Calculated results with some random noise added

1. alpha-quartz germanium dioxide (P3121, no. 152), Hf–N defect pair (Hf_Ge–N_O): approximate HSE06 hybrid DFT donor level (+/0) below Ec 3.15 eV
2. silicon, vacancy–Li defect pair (V_Si–Li_i): approximate HSE06 hybrid DFT (remark: the atom fills the vacancy) donor level (+/0) below Ec 0.96 eV
3. quartz (silica) (P3221, no. 154), Mg–Sn defect pair (Mg_Si–Sn_Si): approximate HSE06 hybrid DFT (remark: the host may rearrange around Mg_Si–Sn_Si(+2); the host may rearrange around Mg_Si–Sn_Si(0)) transition level (2+/0) below Ec 7.5 eV
4. beta-gallium oxide (C2/m, no. 12), In–Li defect pair (In_Ga–Li_Ga): approximate HSE06 hybrid DFT acceptor level (0/-) below Ec 2.81 eV
5. aluminum nitride, Zr–vacancy defect pair (Zr_Al–V_N): approximate HSE06 hybrid DFT (remark: Zr_Al–v_N(+4) may not be converged; at or just beyond a band edge in HSE06) transition level (4+/3+) below Ec 5.31 eV
6. c-boron nitride, Si–vacancy defect pair (Si_B–V_B): approximate HSE06 hybrid DFT donor level (+/0) below Ec 5.01 eV
7. cubic boron arsenide (F-43m, no. 216), vacancy–H defect pair (V_As–H_i): approximate HSE06 hybrid DFT (remark: v_As–H_i(0) can rearrange into a lower defect; v_As–H_i(-1) can rearrange into a lower defect; v_As–H_i can rearrange into a lower defect) acceptor level (0/-) below Ec 1.46 eV
8. α-Al2O3 (R-3c), C on Al's site: approximate HSE06 hybrid DFT acceptor level (0/-) below Ec 3.12 eV